* CuHfTa2O8 (C2/c): ML-HSE06 ε_s 21.8
* LiGe5H3O4N2·H2O (P1): ML-r2SCAN and r2SCAN+rVV10 ε_s 5.64
* tetragonal Cu2MoSe4 (I-42m, no. 121): ML-r2SCAN and r2SCAN+rVV10 ε_s 8.5
* LiAlV2O7 (C2): ML-r2SCAN ε_s 12.6
* orthorhombic CsLaMgTe3 (Cmcm, no. 63): ML-r2SCAN and r2SCAN+rVV10 ε_s 10.4
* tetragonal K5ZrMn7NbO13F10 (P-421m, no. 113): ML-r2SCAN+U and HSE06 ε_s 16.3
* orthorhombic Ba2CdGe2S6 (Pnma, no. 62): ML-r2SCAN and r2SCAN+rVV10 ε_s 11.5
* cubic Sr2InRuO6 (Fm-3m, no. 225): ML-r2SCAN and HSE06 ε_s 25.0